Estimated by a model fitted to DFT

When In on Al's site next to interstitial C in theta-Al2O3 [C2/m] is calculated with ML-predicted DFT-HSE06 (remark: shallow levels aren't counted), the donor ionization energy (+1/0) is 3.45 eV.
When the Sn–Ta complex (Sn_Ga–Ta_Ga) in wurtzite GaN is calculated with estimated DFT-HSE06 (remark: shallow levels aren't counted), the transition level ε(+3/+2) measured down from the CBM is 1.17 eV.